Surrogate-model predictions for known or invented materials (not calculations):

CaMo2Al20(3 1 1) slab (space group Fd-3m, No. 227) by ML-r2SCAN -> γ_surf 1.2 J m⁻²
BaAg6Ga2 (space group P4/mmm), (113) surface by ML-r2SCAN -> γ_surf 0.8 J m⁻²